- FeBF6: ML-estimated mean atomic volume ~ 12.37 Å^3
The ML-estimated average atomic volume of LiAlCO<sub>3</sub>F is of order 9.11 Å³/atom.
Input parameters for P2<sub>1</sub>/c NbZnSe<sub>2</sub>O<sub>7</sub>: ML-estimated volume per atom = 13.6 Å³ per atom
In MnH4Zr6Br2N2, ML-estimated average atomic volume is 14.2 Å³/atom.